Estimates, from a fitted model

For each compound: ML-estimated thermal conductivity [W m⁻¹ K⁻¹]; ML-estimated melting temperature T_m [K]; ML-estimated formation enthalpy [eV/atom]
MgAs₃ | 2.59 1032 -0.31
Nd₂S₇C₂ | 1.15 1045 -1.10
AlSiTe₃ | 1.24 950 -0.37
Al₀.₁In₀.₉N | 26.2 1675 -0.22
Co₂Sn₃ | 12.9 1144 -0.10
Cs₂Se₀.₁₅Te₀.₈₅Cl₆ | 0.478 899 -1.43
NaAg₃Se₂ | 0.356 1052 -0.42
BiAsSe3 | 0.62 830 -0.21
Eu₄Te₃S | 1.78 1901 -2.04
LiSbTeO₆ | 9.1 1369 -1.56
Ti₀.₉Si₀.₁N | 27.7 2706 -1.69
AlZnAgTe3 (Cm) | 1.18 1176 -0.48
K₂RhF₅ | 1.36 956 -2.50
GeO | 6.4 1023 -1.41
Zr₆FeS₂ | 8.7 1954 -0.90
Ti₀.₇₈Mg₀.₂₂O₂ | 4.01 1879 -3.21
Sm₀.₉₈Eu₀.₀₂TaO₄ | 2.74 2197 -3.55
CsTaSe₃ | 0.57 1254 -1.14
SmIrVS (P4/nmm) | 4.18 1915 -1.14
In₅LiO₈ | 7.6 1890 -1.93
CsTiGaTe₄ | 0.70 1018 -0.82
Ca2Cr2TaN5 | 6.1 2179 -1.19
Bi₂Ru₂Sr | 11.0 1370 -0.20
Ba₃Zr₂O₇ | 2.33 2398 -3.56